Surrogate-model predictions

* InGaZnO4 in P2/m, complex of a single Be atom replacing In and Y on the Zn sublattice at nearest-neighbour separation, an ordered alloy: estimated HSE06 (remark: shallow levels aren't counted) transition level above valence band (+1/0) 0.53 eV
* Hf0.5Zr0.5O2 in hafnia's polar orthorhombic form, with Hf and Zr in alternate (001) planes, Ge on Zr's site next to Sr on Hf's site: ML-estimated HSE06 (remark: shallow levels aren't counted) transition level above valence band (-2/-4) 4.56 eV
* rock-salt MgO, interstitial lithium beside substitutional zirconium on the magnesium sublattice: surrogate HSE06 (remark: shallow levels aren't counted) E(+3/+2) − E_VBM 4.25 eV
* wurtzite GaN, B_Ga substitution next to Ti on the Ga site: ML-HSE06 (remark: shallow levels aren't counted) ε(+1/0) referenced to the valence band edge 2.8 eV